Surrogate-model predictions

## cubic AlP(111)A deposited on tetragonal SrZnF₄(001)
ML-predicted r²SCAN+rVV10 results
work per unit area to separate the interface into two free surfaces: 1.3 J m-2

## CuZn(110) coating on TaN-ended ε-TaN-structured TaN(11−21)
ML-predicted r²SCAN+rVV10 results
remark: this method has passed no lab check, and failed one on pairs that react
reversible work per unit area to separate the interface into two free surfaces: 2.5 J m-2

## cubic ScAs(100) deposited on cubic PrPt₂(111)
ML-predicted r²SCAN+rVV10 results
work per unit area to separate the interface into two free surfaces: 2.1 J m-2

## Pm-3n Nb3Au(110) on I-4 Cu2ZnSnS4(100)
ML-predicted r²SCAN+rVV10 results
remark: this method failed a lab check: work of separation
work per unit area to separate the interface into two free surfaces: 2.9 J m-2

## tetragonal Ba₃SiO₅(001) deposited on SiO₂(100) [I-42d]
ML-predicted r²SCAN+rVV10 results
work per unit area to separate the interface into two free surfaces: 1.8 J m-2

## I4/mcm W2B(211) on Pm-3m Ca3SnO(110)
ML-predicted r²SCAN+rVV10 results
remark: this method failed a lab check: work of separation
work per unit area to separate the interface into two free surfaces: 1.7 J m-2

## tetragonal CuAlTe₂(001) deposited on orthorhombic Ba₂In₂O₅(100)
ML-predicted r²SCAN+rVV10 results
work per unit area to separate the interface into two free surfaces: 2.9 J m-2

## cubic CsPbF₃(110) deposited on orthorhombic AlTaO₄(010)
ML-predicted r²SCAN+rVV10 results
work per unit area to separate the interface into two free surfaces: 1.1 J m-2

## rhombohedral LiCoO₂(10-14) deposited on orthorhombic CaSnO₃(010)
ML-predicted r²SCAN+rVV10 results
work per unit area to separate the interface into two free surfaces: 2.1 J m-2

## orthorhombic YGe₃(010) deposited on orthorhombic YCuS₂(101)
ML-predicted r²SCAN+rVV10 results
remark: this method failed a lab check: work of separation
work per unit area to separate the interface into two free surfaces: 1.7 J m-2

## cubic MgO(100) deposited on cubic CdO(100)
ML-predicted r²SCAN+rVV10 results
work per unit area to separate the interface into two free surfaces: 0.8 J m-2

## cubic Co₂MnAl(111) deposited on cubic Mo₃Si(100)
ML-predicted r²SCAN+rVV10 results
work per unit area to separate the interface into two free surfaces: 4.9 J m-2

## Fm-3m Al(110) on I4/mcm Mo5Ge3(110)
ML-predicted r²SCAN+rVV10 results
work per unit area to separate the interface into two free surfaces: 3.1 J m-2

## cubic PdGa(110) deposited on cubic LuPd(100)
ML-predicted r²SCAN+rVV10 results
work per unit area to separate the interface into two free surfaces: 3.4 J m-2

## cubic Sr₃SnO(100) deposited on tetragonal AgGaS₂(101)
ML-predicted r²SCAN+rVV10 results
remark: this method failed a lab check: work of separation
work per unit area to separate the interface into two free surfaces: 1.6 J m-2

## I4/mmm NbGa3(001) on P-3m1 MgO2H2(0001)
ML-predicted r²SCAN+rVV10 results
remark: this method failed a lab check: work of separation
work per unit area to separate the interface into two free surfaces: 0.3 J m-2

## orthorhombic Sb₂S₃(100) deposited on cubic PbTiO₃(110)
ML-predicted r²SCAN+rVV10 results
work per unit area to separate the interface into two free surfaces: 0.7 J m-2

## P21/c Co2Al9(101) on P63/mmc PdTe(0001)
ML-predicted r²SCAN+rVV10 results
work per unit area to separate the interface into two free surfaces: 3 J m-2

## orthorhombic YGe(001) deposited on cubic InTe(100)
ML-predicted r²SCAN+rVV10 results
work per unit area to separate the interface into two free surfaces: 1.1 J m-2

## F-43m CdS(111)A on P-62m CaAgP(10-10)
ML-predicted r²SCAN+rVV10 results
work per unit area to separate the interface into two free surfaces: 1.5 J m-2

## Pmc21 AlInN2(100) [wurtzite (11-20)] on Fdd2 Au2O3(010)
ML-predicted r²SCAN+rVV10 results
work per unit area to separate the interface into two free surfaces: 2.9 J m-2

## tetragonal InGaSb₂(001) [zincblende (100)] deposited on cubic NaF(100)
ML-predicted r²SCAN+rVV10 results
work per unit area to separate the interface into two free surfaces: 0.4 J m-2

## tetragonal Hf₂Ge(101) deposited on cubic NdHg(100)
ML-predicted r²SCAN+rVV10 results
work per unit area to separate the interface into two free surfaces: 2.5 J m-2

## I-42m Cu2ZnGeSe4(101) on P42/mnm MnO2(110)
ML-predicted r²SCAN+rVV10 results
work per unit area to separate the interface into two free surfaces: 1.3 J m-2

## cubic Mo(110) deposited on cubic C(111)
ML-predicted r²SCAN+rVV10 results
remark: this method failed a lab check: work of separation
work per unit area to separate the interface into two free surfaces: 5.9 J m-2

## tetragonal Sr₂Nb₅O₉(001) deposited on cubic ZnTe(110)
ML-predicted r²SCAN+rVV10 results
remark: this method failed a lab check: work of separation
work per unit area to separate the interface into two free surfaces: 0.7 J m-2

## Fm-3m LaBi(100) on P-3m1 Co2AlSi2(11-20)
ML-predicted r²SCAN+rVV10 results
work per unit area to separate the interface into two free surfaces: 1.7 J m-2

## R3m GeTe(11-20) on R-3m CdCN2(01-12)
ML-predicted r²SCAN+rVV10 results
work per unit area to separate the interface into two free surfaces: 0.5 J m-2

## cubic ZrMo₂(100) deposited on tetragonal CaHCl(001)
ML-predicted r²SCAN+rVV10 results
remark: this method failed a lab check: work of separation
work per unit area to separate the interface into two free surfaces: 0.7 J m-2

## hexagonal LaGa₂(10-11) deposited on cubic BaF₂(111)
ML-predicted r²SCAN+rVV10 results
remark: this method failed a lab check: work of separation
work per unit area to separate the interface into two free surfaces: 0.6 J m-2

## cubic NbRh₃(111) deposited on cubic YRh₂(111)
ML-predicted r²SCAN+rVV10 results
work per unit area to separate the interface into two free surfaces: 4 J m-2

## hexagonal C(0001) deposited on tetragonal KAlF₄(001)
ML-predicted r²SCAN+rVV10 results
remark: this method failed a lab check: work of separation
work per unit area to separate the interface into two free surfaces: 0.2 J m-2